Machine-learning estimates, not calculations

Mo3Ge(110) (Pm-3n) deposited on Cu15Si4(110) (I-43d) by surrogate r²SCAN+rVV10 => work of interfacial separation 4.6 J/m^2
BeO(10-10) (P63mc) deposited on NbBO4(110) (I41/amd) by surrogate r²SCAN+rVV10 => work of interfacial separation 0.54 J/m^2
FeCo(110) (Pm-3m) deposited on ZrSi(010) (Cmcm) by surrogate r²SCAN+rVV10 => work of interfacial separation 3.89 J/m^2
Ag(100) (Fm-3m) deposited on PdCoO2(0001) (R-3m) by surrogate r²SCAN+rVV10 => work of interfacial separation 3.23 J/m^2
Nb3B4(001) (Immm) deposited on GaO2H(100) (Pnma) by surrogate r²SCAN+rVV10 (remark: this method failed a lab check: work of separation) => work of interfacial separation 1.95 J/m^2
Nb(110) (Im-3m) deposited on Ca3SiO(001) (Pnma) by surrogate r²SCAN+rVV10 (remark: this method failed a lab check: work of separation) => work of interfacial separation 1.15 J/m^2
BaTiO3(110) (P4mm) deposited on Ba3As2O8(01-12) (R-3m) by surrogate r²SCAN+rVV10 => work of interfacial separation 1.24 J/m^2
La(0001) (P63/mmc) deposited on V(110) (Im-3m) by surrogate r²SCAN+rVV10 => work of interfacial separation 2.92 J/m^2
Al(111)/TiSi(110) (FeB structure) interface by surrogate r²SCAN+rVV10 (remark: this method has passed no lab check, and failed one on pairs that react) => work of separation (WoS) 2.1 J/m^2
Mg(0001)/LiGaO2(010) (β-NaFeO2 structure) interface by surrogate r²SCAN+rVV10 (remark: this method failed a lab check: a work of adhesion's change between two substrates) => work of separation (WoS) 1.42 J/m^2
MnPt(001) (P4/mmm) deposited on ZnTe(100) (F-43m) by surrogate r²SCAN+rVV10 (remark: this method failed a lab check: work of separation) => work of interfacial separation 1.6 J/m^2
Y(0001)/NaF(110) (rock salt structure) interface by surrogate r²SCAN+rVV10 (remark: this method failed a lab check: a work of adhesion's change between two substrates) => work of separation (WoS) 0.87 J/m^2
I41/amd Mo2N(100) on I4/mmm Ba2ZnN2(001) by surrogate r²SCAN+rVV10 (remark: this method failed a lab check: work of separation) => work of interfacial separation 1.26 J/m^2
P-6m2 TaN(10-10) on Cmcm NiB(111) by surrogate r²SCAN+rVV10 => work of interfacial separation 1.64 J/m^2
TiSi2(001) (Fddd) deposited on Sr3V2O8(0001) (R-3m) by surrogate r²SCAN+rVV10 (remark: this method failed a lab check: work of separation) => work of interfacial separation 0.87 J/m^2
TmTl(110) (Pm-3m) deposited on MgMoN2(10-10) (P63/mmc) by surrogate r²SCAN+rVV10 (remark: this method failed a lab check: work of separation) => work of interfacial separation 1.96 J/m^2
Ti3AlN(110) (Pm-3m) deposited on SiO2(01-11) (P3221) by surrogate r²SCAN+rVV10 (remark: this method failed a lab check: work of separation) => work of interfacial separation 2.78 J/m^2
Pm-3m NdCd(100) on Pm-3m Ni3Si(110) by surrogate r²SCAN+rVV10 => work of interfacial separation 3.97 J/m^2
NdMg2(111) (Fd-3m) deposited on GaN(10-10) (P63mc) by surrogate r²SCAN+rVV10 (remark: this method failed a lab check: work of separation) => work of interfacial separation 2.71 J/m^2
Nb2Se3(10-1) (P21/m) deposited on KTaO3(110) (Pm-3m) by surrogate r²SCAN+rVV10 (remark: this method failed a lab check: work of separation) => work of interfacial separation 0.64 J/m^2
Zn(0001) on TaSi2(0001) (C40 structure) by surrogate r²SCAN+rVV10 (remark: this method has passed no lab check, and failed one on pairs that react) => work of separation (WoS) 2.19 J/m^2
Ti2AlC(0001) (P63/mmc) deposited on TmOI(001) (P4/nmm) by surrogate r²SCAN+rVV10 (remark: this method failed a lab check: work of separation) => work of interfacial separation 1.09 J/m^2
Co2FeAl(110) (Fm-3m) deposited on ZrRh3(100) (Pm-3m) by surrogate r²SCAN+rVV10 => work of interfacial separation 4.46 J/m^2
Ni(111) (Fm-3m) deposited on FeP2(010) (Pnnm) by surrogate r²SCAN+rVV10 (remark: this method failed a lab check: work of separation) => work of interfacial separation 3.64 J/m^2
Hf3Te2(001) (I4/mmm) deposited on KI(100) (Fm-3m) by surrogate r²SCAN+rVV10 (remark: this method failed a lab check: work of separation) => work of interfacial separation 0.2 J/m^2
Ni(100) (Fm-3m) deposited on KTaO3(100) (Pm-3m) by surrogate r²SCAN+rVV10 (remark: this method failed a lab check: work of separation) => work of interfacial separation 0.52 J/m^2
Fm-3m PrH2(111) on I4/mmm Sm2O2Te(101) by surrogate r²SCAN+rVV10 (remark: this method failed a lab check: work of separation) => work of interfacial separation 1.18 J/m^2
ZnO(10-10) (P63mc) deposited on RbCl(100) (Fm-3m) by surrogate r²SCAN+rVV10 => work of interfacial separation 0.45 J/m^2
Lu(10-11) (P63/mmc) deposited on TiO(201) (C2/m) by surrogate r²SCAN+rVV10 => work of interfacial separation 2.58 J/m^2
Li(111) (Im-3m) deposited on RuGa2(001) (Fddd) by surrogate r²SCAN+rVV10 (remark: this method failed a lab check: work of separation) => work of interfacial separation 2.13 J/m^2
FePt(001) (P4/mmm) deposited on Sm2O2S(01-11) (P-3m1) by surrogate r²SCAN+rVV10 (remark: this method failed a lab check: work of separation) => work of interfacial separation 2.13 J/m^2
Pt3Si(11-1) (C2/m) deposited on Sc2O2S(0001) (P63/mmc) by surrogate r²SCAN+rVV10 (remark: this method failed a lab check: work of separation) => work of interfacial separation 0.98 J/m^2